Estimated by a model fitted to DFT

m-HfO2, interstitial Li next to interstitial Ni | ML-HSE06 (remark: shallow levels aren't counted) | transition level for +4/+3 relative to the VBM: 0.76 eV
α-quartz SiO2, Al_Si substitutional defect directly beside substitutional Te on the O site | ML-predicted HSE06 (remark: shallow levels aren't counted) | 0/-1 thermodynamic level (from VBM): 3.54 eV
zinc-blende SiGe, interstitial C next to interstitial F, an ordered alloy | estimated HSE06 | Fermi-level-dependent binding energy at the valence band's top: 0.9 eV
BeO [P63mc], phosphorus hopping via vacancies, wurtzite, on O's site, paired with a vacancy of O, charge -1 | ML-r2SCAN | long-range migration barrier: 4.92 eV
alpha-Al2O3 [R-3c], C on O's site next to Mn on Al's site | ML-HSE06 | stabilization energy of the pair in C_O(+6) + Mn_Al(+1) → C_O–Mn_Al(+7): -1.35 eV
w-AlN, N_i defect next to Ca at a site normally held by Al | ML-HSE06 | binding energy for all-neutral constituents: 2.25 eV
Y2O3, 0 state of S(i), bixbyite | ML-estimated HSE06 | activation energy for migration: 1.35 eV
cubic diamond (carbon), complex of a nitrogen substitutional and a vanadium interstitial defect | estimated HSE06 | complex binding energy (positive = bound) for neutral defects: 3.8 eV
4H-SiC, nearest-neighbour pair of one Bi atom in place of a host C atom and substitutional Ti on the Si site | surrogate HSE06 | binding energy for Bi_C(-1) + Ti_Si(0) → Bi_C–Ti_Si(-1): 0.95 eV
c-BN, Cl on N's site next to S on N's site | ML-predicted HSE06 | energy released by the reaction Cl_N(0) + S_N(+1) → Cl_N–S_N(+1): 0.22 eV
rhombohedral LaAlO3, mobile interstitial Ag carrying total charge 0 | ML-predicted r2SCAN | energy barrier for diffusion (excluding formation): 1.23 eV
orthorhombic Si2N2O, complex of In on the Si site and Li at a Si site | ML-predicted HSE06 | energy released by the reaction In_Si(-1) + Li_Si(0) → In_Si–Li_Si(-1): 0.75 eV